Learned estimates of DFT results:

According to ML-r²SCAN+rVV10 with HSE06 band edges, bct In(101) deposited on tetragonal InGaP2(100) [zincblende (110)] (remark: this method failed a lab check) has an electron barrier of 1.01 eV. According to ML-r²SCAN+rVV10 with HSE06 band edges, Fm-3m Au(110) on R-3m CdCl2(0001) (remark: this method failed a lab check) has an electron barrier of 0.57 eV. At the ML-r²SCAN+rVV10 with HSE06 band edges level, cubic YSe(100) deposited on hexagonal PrBr3(10-11) (remark: this method failed a lab check; 4f levels left out) shows an electron barrier of 0.44 eV. At the ML-r²SCAN+rVV10 with HSE06 band edges level, cubic LaPt2(111) deposited on rhombohedral BaSnF6(10-10) (remark: this method failed a lab check) shows an electron barrier of 0.66 eV. According to ML-r²SCAN+rVV10 with HSE06 band edges, cubic VN(100) deposited on wurtzite-stannite Cu2CdSiSe4(010) (remark: this method failed a lab check) has an electron barrier of 0.12 eV. At the ML-r²SCAN+rVV10 with HSE06 band edges level, Pm-3n W(111) on Cc Cu2SiS3(010) (remark: this method failed a lab check) shows an electron barrier of 1.36 eV. At the ML-r²SCAN+rVV10 with HSE06 band edges level, TiAl3-type NbGa3(001) deposited on zircon-type HfSiO4(110) (remark: this method failed a lab check) shows an electron barrier of 2.25 eV. At the ML-r²SCAN+rVV10 with HSE06 band edges level, orthorhombic Ir3Si4(100) deposited on cubic LiCl(100) (remark: this method failed a lab check) shows an electron barrier of 3.61 eV.